Compound & Symmetry & Functional & Formation enthalpy [eV atom⁻¹] \\
\hline
V$_{2}$CuZn & Pmma & ML-r2SCAN & -0.05 \\
MgIr$_{3}$ & Pm-3m & ML-r²SCAN+rVV10 & -0.12 \\
Sn$_{6}$Te$_{8}$Pd$_{3}$ & Immm & ML-r²SCAN+rVV10 & -0.27 \\
tristrontium aluminate (Sr$_{3}$Al$_{2}$O$_{6}$) & I4/mmm & ML-r2SCAN & -3.18 \\